Approximate values: calculated results with some random noise added.

Applied to Li_i–Zn_Ga in GaAs, approximate DFT-HSE06 gives the association energy (positive = bound) for neutral defects as about 2.04 eV.
Evaluating the association energy (positive = bound) for neutral defects for V_O–V_O in bixbyite In2O3 with approximate DFT-HSE06 gives about 0.54 eV.
When P_Si–C_N in beta-Si3N4 is treated with approximate DFT-HSE06, the association energy (positive = bound) for neutral defects is 4.25 eV.
Note on a vacancy of P next to interstitial H in zinc-blende GaP (F-43m) (remark: v_P–H_i can rearrange into a lower defect; v_P can rearrange into a lower defect): association energy (positive = bound) for neutral defects with approximate DFT-HSE06 is about 2.71 eV.
